Machine-learning estimates, not calculations

ML-predicted r²SCAN+rVV10 predicts that Zr(0001)/monazite-structured LaPO$_{4}$(010) (remark: this method failed a lab check: a work of adhesion's change between two substrates) has an ideal work of separation of 1.06 J/m^2.

ML-predicted r²SCAN+rVV10 gives a bcc Mo(110)/hexagonal MnBi(10$\bar{1}$0) junction an ideal work of separation of 2.57 J/m^2.

ML-predicted r²SCAN+rVV10 predicts that P-3m1 Ge2Sb2Te5(0001) on P63/mmc SrCuAs(11-20) has an ideal work of separation of 0.68 J/m^2.

ML-predicted r²SCAN+rVV10 predicts that a cubic LuMg(100)/CsCl-type YbIn(110) junction has an ideal work of separation of 2.1 J/m^2.